These calculated values have been blurred a little, so none is exact.

Based on approximate r2SCAN, the per-defect segregation energy for a Σ9(221) coincidence-site-lattice boundary in copper hosting carbon in interstitial cavity no. 3 is estimated at -0.5 eV.
Method: approximate HSE06; property: migration energy barrier along the [0 0 1] direction; structure: carbon hopping between interstitial positions in polar orthorhombic HfO2 (q = +4); value: about 0.7 eV.
In the approximate r2SCAN description of V_Y-mediated Ca_Y diffusion in rhombohedral YOF (q = -4) (remark: The guest and the vacancy have formal charges of one sign, so they may repel, and be kept together only by the definition), the maximum saddle-point energy of jumps in which the solute moves is 2.91 eV.
The table lists the approximate HSE06 ΔE_m for migration in the (1 0 0) plane for phosphorus hopping between interstitial positions in monoclinic HfO2 (q = +5) as 2.32 eV.
The short answer is that the approximate r2SCAN+rVV10 with HSE06 band edges p-type Schottky barrier for hexagonal Ti(10-11) on rhombohedral MgB9N(0001) (remark: this method failed a lab check: a barrier's change between two metals on one substrate) is 1.9 eV.
The table lists the approximate r2SCAN maximum saddle-point energy of jumps in which the solute moves for V_Al-mediated In_Al diffusion in aluminum arsenide (AlAs) (q = -3) as 1.7 eV.
The binding energy of the complex ((C_O–V_O)^+6 from C_O^+4 + V_O^+2, energy released on pairing) for a C_O-V_O pair in β-Ga2O3 (remark: C_O–v_O(+6) may not be converged; the host may rearrange around C_O–v_O(+6)), according to approximate PBE0, is -2.24 eV.
The predicted migration energy barrier along the [0 1 0] direction for V_Al-mediated Ga_Al diffusion in θ-Al2O3 (q = -3), using approximate r2SCAN, is 2.1 eV.
The approximate r2SCAN data give the acceptor ionization energy (−1/0) for Ba on Hf's site next to In on Hf's site in monoclinic HfO2 (P21/c) (remark: the host may rearrange around Ba_Hf–In_Hf(0); the host may rearrange around Ba_Hf–In_Hf(-1)) as about 0.38 eV.
If you need the metastable (−3/−2) thermodynamic transition level below the conduction band edge for an Al_Si-Ge_Si pair in β-Si3N4 (remark: Al_Si–Ge_Si(-3) has rearranged away from the named sites; some electrons of Al_Si–Ge_Si(-3) may be the host's own), approximate HSE06 gives about 2.21 eV.
Here the CBM of K0.5Ag0.5SbO3 relative to La0.5Y0.5ScO3 for the La0.5Y0.5ScO3/K0.5Ag0.5SbO3 heterojunction (substrate: La0.5Y0.5ScO3(001)) (remark: this method failed a lab check: barrier for electrons) is given by approximate dielectric-dependent hybrid + spin-orbit coupling as -4.65 eV.
At the approximate r2SCAN level, the energy to transfer the dopant from the GaAs interior to the interface for Sc in place of Al or Ga at the interface of Al0.25Ga0.75As on GaAs(001) (0.78×10¹⁴ per cm²) is about -0.02 eV.
Evaluating the site energy when replacing antimony in the interior of GaSb, with the main interface site taken as zero for S in place of Sb at the interface of InAs on GaSb(001) (1.33×10¹⁴ per cm²) with approximate HSE06 gives 0.37 eV.
Using approximate HSE06, we find that the energy to transfer the dopant from the In0.5Al0.5As interior to the interface for Fe substituting for Al, Ga or In at the In0.5Al0.5As/In0.5Ga0.5As(001) interface (1.44×10¹⁴ per cm²) is -0.06 eV.
